(0001)-oriented rhombohedral WBSe3 surface (space group R3m) / ML-r2SCAN meta-GGA / surface formation energy: 0.08 J/m^2
Sc3Ga4Al4 (space group Immm), (114) surface / ML-r2SCAN meta-GGA / surface formation energy: 1.07 J/m^2